Estimated by a model fitted to DFT

- ErMg (110) deposited on La2BiO2 (101): estimated r2SCAN+rVV10 work of separation per unit area 1.91 J/m²
- MgAg (111) deposited on NdHg (111): estimated r2SCAN+rVV10 work of separation per unit area 1.86 J/m²
- Si-terminated CoSi (111) (FeSi type)/Ga (010) interface: estimated r2SCAN+rVV10 (remark: this method has passed no lab check, and failed one on pairs that react) interface separation energy 2.93 J/m²
- Ti9Se2 (010) deposited on Ir (111): estimated r2SCAN+rVV10 work of separation per unit area 3.95 J/m²
- GaP (110) deposited on CaCN2 (11-20): estimated r2SCAN+rVV10 work of separation per unit area 0.77 J/m²
- Cmcm ZrSi2(001) on Fd-3m PrPt2(110): estimated r2SCAN+rVV10 work of separation per unit area 3.34 J/m²
- Ag (100) deposited on Ba2ZrS4 (001): estimated r2SCAN+rVV10 (remark: this method failed a lab check: work of separation) work of separation per unit area 0.81 J/m²
- Ag2F (10-10) deposited on BaSiO3 (001): estimated r2SCAN+rVV10 (remark: this method failed a lab check: work of separation) work of separation per unit area 1.07 J/m²
- TaN (11-20) [P-62m] deposited on Sr4As2O (101): estimated r2SCAN+rVV10 (remark: this method failed a lab check: work of separation) work of separation per unit area 1.13 J/m²
- ScAl3N4 (010) [wurtzite (11-20)] deposited on SrCu2O2 (100): estimated r2SCAN+rVV10 work of separation per unit area 2.19 J/m²
- Fm-3m Mg2Si(111) on Fm-3m NaCl(100): estimated r2SCAN+rVV10 work of separation per unit area 0.4 J/m²
- Mo2B (001) deposited on LaLuO3 (100): estimated r2SCAN+rVV10 (remark: this method failed a lab check: work of separation) work of separation per unit area 2.03 J/m²
- ScAlN2 (110) [wurtzite (10-10)] deposited on LaOCl (001): estimated r2SCAN+rVV10 work of separation per unit area 0.49 J/m²
- Si (100) deposited on BaAgP (10-10): estimated r2SCAN+rVV10 work of separation per unit area 1.41 J/m²
- ZrB12 (111) deposited on TbVO4 (110): estimated r2SCAN+rVV10 (remark: this method failed a lab check: work of separation) work of separation per unit area 1.54 J/m²
- Cr2AlC (0001) deposited on VNi3 (101): estimated r2SCAN+rVV10 work of separation per unit area 5.39 J/m²
- Ta5B6 (010) deposited on TiH2 (101): estimated r2SCAN+rVV10 work of separation per unit area 3.48 J/m²
- Ca4Bi2O (001) deposited on SrY2O4 (001): estimated r2SCAN+rVV10 work of separation per unit area 0.86 J/m²
- TiAl (110) deposited on CuAl (001): estimated r2SCAN+rVV10 work of separation per unit area 3.51 J/m²
- ZnSb (100) deposited on NaCl (110): estimated r2SCAN+rVV10 work of separation per unit area 0.18 J/m²
- Fm-3m PaN(100) on Fm-3m Co2FeAl(100): estimated r2SCAN+rVV10 work of separation per unit area 4.09 J/m²
- Pbcn W2C(010) on P63/mmc Ta3AlC2(0001): estimated r2SCAN+rVV10 work of separation per unit area 5.66 J/m²
- P-6m2 TaN(10-10) on P4/nmm LaCuOS(001): estimated r2SCAN+rVV10 (remark: this method failed a lab check: work of separation) work of separation per unit area 1.27 J/m²
- PtSn (10-11) deposited on BaZnOS (001): estimated r2SCAN+rVV10 (remark: this method failed a lab check: work of separation) work of separation per unit area 1.09 J/m²